ML estimates for real and hypothetical materials (not first-principles results).

Task: estimate the ML-r2SCAN+rVV10 result for Bi2O(SeO3)2 (Pba2) (at 300 K).
Answer: percentage contribution of four-phonon processes to the scattering of heat-carrying phonons 15.9